Properties predicted by machine learning for real and hypothetical materials (not first-principles results).

compound, space group, method, result
orthorhombic NiYLiSe3, #29, ML-r2SCAN+rVV10, effective mass of a hole (m*h) 1.2 m0
InCrSe3, Cmc21, ML-r2SCAN+rVV10, effective mass of a hole (m*h) 0.9 m0
In4TeS5, Pmmn, "ML-r2SCAN+rVV10, averaged at 300 K", average effective mass of holes 0.9 m0
Ba2NiTeO6, R-3m, ML-r2SCAN+U, effective mass of a hole (m*h) 3.2 m0
monoclinic NiGeO2, #8, ML-r2SCAN+U, effective mass of a hole (m*h) 1.6 m0
tetragonal Cs2K2In2Se5, #137, ML-r2SCAN+rVV10, effective mass of a hole (m*h) 2.4 m0
monoclinic Mg2Sc2O5, #14, ML-DFT (r2SCAN), effective mass of a hole (m*h) 2.2 m0
tetragonal Fr4Sr7CaTa12O40, #123, ML-DFT (r2SCAN), effective mass of a hole (m*h) 3 m0
trigonal SrSn(AsO4)2, #147, ML-DFT (r2SCAN), effective mass of a hole (m*h) 3.2 m0
K4MgF6, R-3c, ML-DFT (r2SCAN), effective mass of a hole (m*h) 29 m0
monoclinic Ni2Pd3O8, #12, ML-r2SCAN+U, effective mass of a hole (m*h) 3 m0
monoclinic Sc2Ge5As4S18, #9, ML-r2SCAN+rVV10, effective mass of a hole (m*h) 4 m0